| Compound | Symmetry | System | Theory | Remark | Result |
|---|---|---|---|---|---|
| RbScCl4 | I41/amd | - | ML-r2SCAN+rVV10 | - | estimated band gap 4.34 eV |
| melt-quenched amorphous antimony-tellurium-selenium-sulfur (25 at.% Sb, 35 at.% Te, 15 at.% Se and 25 at.% S) | - | - | ML-DFT (r2SCAN) | a learned potential made the glass | total dielectric constant (electronic + ionic) 29.8 |
| Bi2OS2 | C2/m | - | ML-hybrid DFT (HSE06) | - | clamped-ion dielectric permittivity ε(∞) 8.2 |
| Nb2CS2–monolayer SnO interface | - | - | ML-r2SCAN+rVV10 with HSE06 band edges | this method failed a lab check | n-type barrier height 3.14 eV |
| Ga4GeSi7 | I212121 | pair of Ge_Si and Si_Ge antisite defects, charge: 0 | ML-DFT (r2SCAN) | - | defect formation energy E_form of a closely spaced antisite pair -0.10 eV |
| LiB2H15C4N10 | P21 | - | ML-r2SCAN and r2SCAN+rVV10 | - | clamped-ion dielectric permittivity ε(∞) 2.48 |
| C23H32P4 | P1 | - | ML-r2SCAN+rVV10 | - | CBM effective mass 5.1 mₑ |
| Sr3Ti2Al8Pd | Cmcm | - | ML-DFT (r2SCAN) | - | formation energy from the elements -0.38 eV/atom |
| melt-quenched amorphous tungsten-antimony-tellurium-selenium (36 at.% W, 24 at.% Sb, 14 at.% Te and 26 at.% Se) | - | - | ML-r2SCAN+rVV10 | a learned potential made the glass | Young's modulus E 52.0 GPa |
| melt-quenched amorphous Mg-Nb-O (cation ratio Mg:Nb = 69:31) | - | - | ML-DFT (r2SCAN) | a learned potential made the glass | total dielectric constant (electronic + ionic) 15.6 |
| CuSb4Te7 | P-3m1 | - | ML-r2SCAN+rVV10 | - | formation energy from the elements -0.09 eV/atom |
| La2HfCO2 | P21/c | (10-1) slab | ML-DFT (r2SCAN) | - | work function Φ 2.17 eV |